Estimates from a network trained on simulations (not first-principles results).

compound & space group & theory & IP [eV] \\
\hline
(332)-oriented S$_4$Th surface & P4/mcc & ML-r2SCAN+rVV10 & 5.7 \\